Q: What does ML-r2SCAN give for a neutral oxygen-site vacancy in monoclinic WNbO4 [C2/m, monoclinic] (at the O-rich extreme)?
A: The formation enthalpy is 5.5 eV.

Q: What does ML-r2SCAN give for monoclinic CaGeSe2 [Pm, monoclinic]?
A: The shear modulus is 27 GPa.

Task: estimate the ML-r²SCAN+rVV10 result for a-SbTe (atomic ratio Sb:Te = 31:69) (remark: a learned potential made the glass).
Answer: modulus of elasticity in tension 21 GPa

Task: estimate the ML-r2SCAN result for AlCuHf metallic glass (atomic ratio Al:Cu:Hf = 54:28:18) (remark: a learned potential made the glass).
Answer: mass density 7.0 g/cc

Q: What does ML-r²SCAN with HSE06 band edges give for a carbon dopant on an oxygen site in monoclinic dibarium titanate (remark: further charges may be stable)?
A: The charge-state transition level (0/1−) referenced to the VBM is 3.4 eV.

Task: estimate the ML-r2SCAN result for tetragonal Al2Ni2P4PdPt3(0 0 1) surface [P4/mmm, tetragonal].
Answer: E_vac − EF 5.0 eV

Task: estimate the ML-r2SCAN result for triclinic Zn8Zr7TcP16 [P1, triclinic].
Answer: E_f -0.8 eV atom⁻¹

Q: What does ML-r2SCAN give for a-GeSbTe (atomic ratio Ge:Sb:Te = 17:32:51) (remark: a learned potential made the glass)?
A: The εs is 41.

Q: What does ML-HSE06 give for tetragonal LiScMo2O8 [I-4m2, tetragonal]?
A: The optical permittivity ε_opt is 3.8.

Task: estimate the ML-r²SCAN and HSE06 result for Ba2ScO3Br [P4/nmm].
Answer: optical permittivity ε_opt 3.8

Q: What does ML-r²SCAN+U give for monoclinic As5O12 [C2, monoclinic] (remark: without LO-TO splitting)?
A: The highest Γ-point phonon frequency is 1007 1/cm.

Q: What does ML-r²SCAN with HSE06's shift give for a-InTe3 (remark: a learned potential made the glass; this method failed a lab check)?
A: The predicted Tauc gap is 0.8 eV.

Q: What does ML-HSE06 give for N on O's site in Sc2Mo3O12 [Pbcn] (remark: further charges may be stable)?
A: The charge-state transition level (1+/0) referenced to the VBM is 1.6 eV.

Q: What does ML-r2SCAN give for the AlN(000-1)/AuPb3 interface?
A: The interfacial energy σ is 1.9 J m-2.

Q: What does ML-r2SCAN give for a neutral indium-site vacancy in tetragonal HoHfIn [P4/nmm, tetragonal] (at the In-rich extreme)?
A: The formation enthalpy is 2.5 eV.

Q: What does ML-r²SCAN+rVV10 give for monoclinic Rb2NaPaSe4(0 1 0) surface [P2/m, monoclinic] (from the bulk band edges)?
A: The ionization energy is 4.4 eV.

Task: estimate the ML-r2SCAN result for cubic Ag2Pt2O7(1 1 0) surface [Fd-3m, cubic].
Answer: surface energy 1.3 J m-2

Q: What does ML-r²SCAN+rVV10 give for hexagonal Ni2AgAuSe4 [P63/mmc, hexagonal]?
A: The E_f is -0.2 eV atom⁻¹.

Q: What does ML-r²SCAN+rVV10 give for Al(111) on Ta-ended Ta2N(10−11) (ε-Fe2N structure) (remark: this method failed a lab check)?
A: The interfacial work of separation is 3.8 J m-2.

Q: What does ML-r²SCAN and r²SCAN+rVV10 give for tetragonal CdHgTe2 [I-42d, tetragonal]?
A: The optical permittivity ε_opt is 10.

Task: estimate the ML-r2SCAN result for cubic Ca6SiO8 [Fm-3m, cubic].
Answer: total (electronic + ionic) dielectric constant 12

Q: What does ML-r2SCAN give for the AlGaN2(10-10)/CrB interface?
A: The interfacial energy σ is 3.1 J m-2.

Q: What does ML-r2SCAN give for orthorhombic Pb2Sn(1 2 0) surface [Pnnm, orthorhombic]?
A: The surface energy is 0.4 J m-2.

Q: What does ML-r2SCAN give for C dissolved in Ru at 850 K?
A: The grain boundary segregation free energy is -1.0 eV.